Surrogate-model predictions for materials that may not exist (not first-principles results):

Ca2Au3Sb [Fmmm, No. 69] was studied in ML-r2SCAN meta-GGA, where its best-axis ρλ equals 17.9 ×10⁻¹⁶ Ω m².